Estimates, from a fitted model

TiSc0.72As0.28's room-temperature ML-estimated Debye temperature is 392 kelvins.
Reminder to self: ML-estimated lattice constant of Li2MgBi (space group F-43m) = 6.213 Å.
RbCu2TeO6 -> ML-estimated band-gap energy: 2.07 electronvolts
Regarding Ba9Sc2Si6S24, its ML-estimated dielectric constant is 11.4.